Estimated by a model fitted to DFT

Cmcm NbB(010) on I41md NbAs(001)
functional: estimated r²SCAN+rVV10
separation work: 4.3 J/m^2

BaF2(111) [Fm-3m] covered by NbGa3(112) [I4/mmm]
functional: estimated r²SCAN+rVV10
remark: this method failed a lab check: work of separation
separation work: 0.7 J/m^2

CuBr(100) [F-43m] covered by Zn3P2(001) [P42/nmc]
functional: estimated r²SCAN+rVV10
separation work: 1.3 J/m^2

TaGe2(0001) [P6222] covered by NbGe2(0001) [P6222]
functional: estimated r²SCAN+rVV10
separation work: 4.2 J/m^2

SrWO4(112) [I41/a] covered by Cu(110) [Fm-3m]
functional: estimated r²SCAN+rVV10
remark: this method failed a lab check: work of separation
separation work: 0.8 J/m^2

RbAu(100) [Pm-3m] covered by RbLaSe2(10-14) [R-3m]
functional: estimated r²SCAN+rVV10
separation work: 0.4 J/m^2

Ag(111) on ZnWO4(010) (wolframite type)
functional: estimated r²SCAN+rVV10
remark: this method failed a lab check: a work of adhesion's change between two substrates
ideal work of separation (W_sep): 0.6 J/m^2

SiGe(110) [F-43m] covered by Pd3Sn(110) [Pm-3m]
functional: estimated r²SCAN+rVV10
remark: this method failed a lab check: work of separation
separation work: 3.1 J/m^2

C2/m NbSb2(20-1) on P42/mnm FeF2(101)
functional: estimated r²SCAN+rVV10
remark: this method failed a lab check: work of separation
separation work: 0.9 J/m^2

AgAlSe2(110) [I-42d] covered by BaO2(110) [I4/mmm]
functional: estimated r²SCAN+rVV10
separation work: 0.5 J/m^2

Hf(10-11) [P63/mmc] covered by La2BiO2(103) [I4/mmm]
functional: estimated r²SCAN+rVV10
separation work: 2.3 J/m^2

KLaS2(10-11) [R-3m] covered by Sn(110) [I41/amd]
functional: estimated r²SCAN+rVV10
remark: this method failed a lab check: work of separation
separation work: 0.5 J/m^2